Compound	Theory	Remark	Interface separation energy [J m-2]
diamond-type C(001) covered by Mo(110)	ML-r²SCAN+rVV10	this method failed a lab check	4.42
CoAl(110) on Sn-ended Zr2SnC(0001) (211 MAX structure)	ML-r²SCAN+rVV10	this method failed a lab check	2.80
Pt(001) on Mo-ended Mo3Si(110) (A15 structure)	ML-r²SCAN+rVV10	this method failed a lab check	5.37
Pt3Sn(111) on Mo2C(111) (ζ-Fe2N structure)	ML-r²SCAN+rVV10	this method failed a lab check	3.48
V2C(111) covered by Pd(001)	ML-r²SCAN+rVV10	this method failed a lab check	4.25
HfN(110) covered by V(110)	ML-r²SCAN+rVV10	this method failed a lab check	4.50
Mo-terminated MoB2(0001) covered by CoAl(110)	ML-r²SCAN+rVV10	this method failed a lab check	4.71
TiC(110) covered by Ca(111)	ML-r²SCAN+rVV10	this method failed a lab check	2.90
VB(111) covered by CoAl(110)	ML-r²SCAN+rVV10	this method failed a lab check	4.37
MoB2(01−12) covered by Zn(0001)	ML-r²SCAN+rVV10	this method failed a lab check	2.52
Nb2O5(111) covered by Na(110)	ML-r²SCAN+rVV10	this method failed a lab check	1.24
Li-terminated LiAlO2(101) covered by Mo(110)	ML-r²SCAN+rVV10	this method failed a lab check	1.05
Al2SiO5(001) covered by RuAl(110)	ML-r²SCAN+rVV10	this method failed a lab check	1.04
MoB2(01−12) covered by Mo(110)	ML-r²SCAN+rVV10	this method failed a lab check	4.48
YB6(111) covered by Ga(010)	ML-r²SCAN+rVV10	this method failed a lab check	1.40
Si-terminated CoSi(111) covered by Au(111)	ML-r²SCAN+rVV10	this method failed a lab check	2.52
Cd(0001) on Al-ended Ti2AlN(0001) (211 MAX structure)	ML-r²SCAN+rVV10	this method failed a lab check	1.40
HfSiO4(100) covered by K(110)	ML-r²SCAN+rVV10	this method failed a lab check	0.54
La2SiO5(100) covered by Re(0001)	ML-r²SCAN+rVV10	this method failed a lab check	1.20
Pt(111) on B-ended ZrB2(0001) (aluminium diboride structure)	ML-r²SCAN+rVV10	this method failed a lab check	4.68
Sr(111) on Al2O3(100) (β-gallia structure)	ML-r²SCAN+rVV10	this method failed a lab check	0.48
Mo-terminated Mo3Si(110) covered by Ag(001)	ML-r²SCAN+rVV10	this method failed a lab check	2.76
Ta-terminated Ta2B(001) covered by Cd(0001)	ML-r²SCAN+rVV10	this method failed a lab check	2.74
TiO2-terminated SrTiO3(001) covered by Hf(0001)	ML-r²SCAN+rVV10	this method failed a lab check	2.95
CuZn(110) on Nb2C(01−11) (anti-CdI2 structure)	ML-r²SCAN+rVV10	this method failed a lab check	3.02
TiN(001) on ZrO2(100) (polar orthorhombic hafnia structure)	ML-r²SCAN+rVV10	this method failed a lab check	1.64
YB6(111) covered by Cd(0001)	ML-r²SCAN+rVV10	this method failed a lab check	0.89
IrO2(101) covered by CuZn(110)	ML-r²SCAN+rVV10	this method failed a lab check	2.36
Sn(100) on Nb2C(0001) (anti-CdI2 structure)	ML-r²SCAN+rVV10	this method failed a lab check	3.31
Pb(111) on Ga-ended Ti2GaC(0001) (211 MAX structure)	ML-r²SCAN+rVV10	this method failed a lab check	1.28
rutile-type GeO2(101) covered by CuZn(110)	ML-r²SCAN+rVV10	this method failed a lab check	1.39
TaC(110) covered by Al(111)	ML-r²SCAN+rVV10	this method failed a lab check	3.63